Estimates, from a fitted model

For each compound: ML-estimated heat of formation [eV/atom]; ML-estimated atomic volume [Å³/atom]; ML-estimated highest phonon frequency [cm⁻¹]; ML-estimated thermal conductivity λ [W/(m K)]; ML-estimated Debye temperature [K]
OsAl0.12Ga2.88: -0.29, 17.47, 330, 4.09, 335
Ni2AsS4Cl [Ama2]: -0.43, 19.72, 460, 2.78, 277
K2NaReCl6: -1.68, 27.0, 320, 0.84, 180
Cs2SeO6: -0.95, 20.8, 990, 0.86, 159
TlBrO2F2: -0.88, 16.70, 730, 0.76, 166
Li23Sm6: 0.01, 25.2, 320, 18.6, 206
Ta5Al3: -0.27, 16.86, 440, 15.3, 323
Mn0.1197Fe2.8723O4: -1.69, 10.30, 640, 7.2, 535
Ni2Co3Si: -0.28, 10.86, 360, 28.8, 486
RbGaSbCl7: -1.41, 30.3, 380, 0.54, 148
Al2W3O12: -2.52, 15.36, 1000, 5.1, 369
Ca5WO8: -3.11, 13.12, 770, 2.77, 463
Ga3Mn [P42/mnm]: -0.17, 16.03, 290, 12.6, 368
NaSbO4: -1.29, 13.47, 910, 3.01, 353
IrB [Pm-3m]: -0.21, 10.21, 520, 37.5, 312
MgC2Br: -0.41, 16.98, 1600, 7.6, 302
La2N2O2 [C2/m]: -2.41, 15.16, 1100, 3.74, 361
SmGa3: -0.58, 20.0, 210, 28.3, 279
FeBr: -0.57, 22.2, 250, 3.00, 165
YPb: -0.68, 28.1, 140, 22.8, 210
Cs2LiCeCl6: -2.49, 30.7, 280, 0.70, 184
Dy2Zr2O7: -3.83, 13.15, 780, 1.94, 517
Bi4CO4: -0.91, 19.07, 1000, 2.60, 181
NdBiSe2S2: -1.13, 25.4, 320, 0.92, 206
CsTbSe2: -1.99, 32.3, 180, 1.58, 203
MnNbN2: -0.95, 10.43, 630, 13.8, 548
Fe(BrO3)3 [P63]: -0.27, 14.90, 890, 2.48, 268
YBrO: -3.31, 20.2, 530, 3.88, 261
AsSe2: -0.11, 26.0, 290, 1.68, 166
GdBi2: -0.71, 29.7, 130, 11.6, 152
HoSI: -2.06, 32.5, 300, 1.93, 165
Y3HfS7: -2.15, 20.5, 390, 1.14, 329